# Neural-network predictions for possibly hypothetical materials (not calculations)

formula	space group	method	result
tetragonal Sc3InGe2	No. 123	ML-DFT (r2SCAN)	estimated band gap 0.00 eV
triclinic C20H32CoN6O12	No. 2	ML-DFT (r2SCAN)	static permittivity 4.40